formula; method; remark; result
amorphous Si25Sb20Se39Te16; ML-HSE06; a learned potential made the glass; estimated gap without tail states 2.01 eV
Si₂₀.₇Al₁₄.₂Sr₅.₇O₄₁.₆N₁₇.₈ glass; ML-HSE06; a learned potential made the glass; estimated gap with tail states 4.37 eV
Si₃₂.₈Y₂.₉Sc₁.₁O₄₆.₁N₁₇.₁ glass; ML-r²SCAN; a learned potential made the glass; estimated gap with tail states 3.53 eV
Si₁₆La₁₃.₁Mg₉.₄Ti₂.₅O₄₅.₅N₁₃.₆ glass; ML-r²SCAN; a learned potential made the glass; estimated gap with tail states 2.82 eV